A fitted model's guesses for possibly hypothetical materials (not calculations)

We ran ML-r²SCAN+rVV10 with HSE06 band edges on NdBO3(101) (Pnma) on Si(111) (Fd-3m), fit 3 (remark: 4f levels left out) and found that its VBO (NdBO3 relative to Si) is -3.21 eV.